Machine-learning estimates, not calculations

At the surrogate r2SCAN+rVV10 level, Co(0001) on top of HfSiO4(101) (zircon structure) (remark: this method failed a lab check: a work of adhesion's change between two substrates) shows an ideal work of separation of 1.3 J/m^2.
At the surrogate r2SCAN+rVV10 level, CuAu(110) [P4/mmm] with an YGa2(0001) [P6/mmm] overlayer shows an ideal work of separation of 3.1 J/m^2.
According to surrogate r2SCAN+rVV10, TiAl(101) on top of N-terminated Ta2N(0001) (ε-Fe2N structure) (remark: this method has passed no lab check, and failed one on pairs that react) has an ideal work of separation of 3.7 J/m^2.
According to surrogate r2SCAN+rVV10, Co2Si(001) [Pnma] with a Pa(110) [I4/mmm] overlayer has an ideal work of separation of 4.6 J/m^2.
According to surrogate r2SCAN+rVV10, Zn(0001) [P63/mmc] with a LaCu2(10-11) [P6/mmm] overlayer has an ideal work of separation of 1.9 J/m^2.
According to surrogate r2SCAN+rVV10, Ir(001) on top of PtSi(210) (MnP structure) (remark: this method has passed no lab check, and failed one on pairs that react) has an ideal work of separation of 3.9 J/m^2.
According to surrogate r2SCAN+rVV10, CrBr3(0001) [R-3] with a HoTl(111) [Pm-3m] overlayer (remark: this method failed a lab check: work of separation) has an ideal work of separation of 1 J/m^2.
At the surrogate r2SCAN+rVV10 level, Sr4P2O(110) [I4/mmm] with a CuAu(110) [P4/mmm] overlayer (remark: this method failed a lab check: work of separation) shows an ideal work of separation of 1.1 J/m^2.
At the surrogate r2SCAN+rVV10 level, ZnO2H2(001) [P212121] with a HgCdO2(11-1) [C2/m] overlayer shows an ideal work of separation of 1 J/m^2.
According to surrogate r2SCAN+rVV10, Pm-3m MgAg(110) on Pm-3m NbO(100) has an ideal work of separation of 2.2 J/m^2.
At the surrogate r2SCAN+rVV10 level, AcH2(110) [Fm-3m] with an Au(100) [Fm-3m] overlayer shows an ideal work of separation of 2 J/m^2.
According to surrogate r2SCAN+rVV10, Cmcm Y3Ge4(001) on R-3m RbSmS2(0001) (remark: this method failed a lab check: work of separation) has an ideal work of separation of 0.3 J/m^2.